{"compound": "CdInPSe", "space_group": "#160", "system": "point defect F_Se, in the growth that favours it most", "method": "ML-r²SCAN+rVV10 with HSE06 band edges", "remark": "further charges may be stable", "defect formation energy with EF halfway between the VBM and CBM [eV]": 0.7}
{"compound": "Fr3PtH5", "space_group": "#127", "system": "point defect V_Pt, in the growth that favours it most", "method": "ML-r²SCAN with HSE06 band edges", "remark": "further charges may be stable", "defect formation energy with EF halfway between the VBM and CBM [eV]": 1.2}